Rough figures, taken from calculations and perturbed at random

Formula; Space group; Case; Method; Remark; Result
HfO2; Pca21; C migration by the vacancy mechanism, polar orthorhombic, on O's site, paired with a vacancy of O, charge 0; approximate r²SCAN; -; migration barrier E_m in the [0 0 1] direction 1.62 eV
zinc-blende ZnS; -; diffusion of interstitial antimony, q = -1; approximate HSE; In r2SCAN a form with the displaced host atom further from the guest, or the host further rearranged, lies up to 0.2 eV below the lowest compact form; migration energy (E_m) for three-dimensional transport 0.42 eV